Estimates, from a fitted model

For each compound: ML-estimated band gap E_g [electron volts]; ML-estimated Young's modulus E [gigapascals]
SmSbPt, 0.20, 130
CsSc₂Se₄Ag, 1.40, 63
ZnAl₁.₄₂Ga₀.₅₈O₄, 5.82, 266
RbIn(HfSe₃)₂, 1.56, 35.4
Sn₀.₂Ge₀.₈Se (Pnma), 1.07, 41.6
HYO₂, 5.80, 130
Cd₃Cs₂Se₄ (Ibam), 2.66, 29.2
Li₀.₈₁Ag₀.₁₉GaSe₂, 2.55, 50
Eu₂MnGe₂Se₆O, 2.00, 48.0
Ta₀.₂₅Nb₀.₇₅BiO₄, 3.00, 123
In₃Cu₃SiSe₈, 1.33, 54
SrCu₂SnSe₄, 1.59, 52
Bi₃AsO₇, 3.04, 83
KRhGeSe₄, 1.38, 34.6
K₂Cu₂Mo₃O₁₂, 2.19, 49.1
SnI₃.₉₆Cl₀.₀₄, 2.30, 12.3